| Crystal | Symmetry | Method | Result |
|---|---|---|---|
| Mo(110)/LaPO4(001) | - | ML-r2SCAN+rVV10 with HSE06 band edges | electron barrier height 2.83 eV |
| In3Ag2Bi3Se10 | P21 | ML-hybrid DFT (HSE06) | formation energy -0.47 eV atom⁻¹ |
| Pt3Zn in contact with CdTe(001) | - | ML-DFT (r2SCAN) | specific interfacial energy 0.71 J/m² |
| ordered Ba0.5Sr3.5AlZn | I41md | ML-DFT-PBEsol | shear modulus of elasticity 12.3 GPa |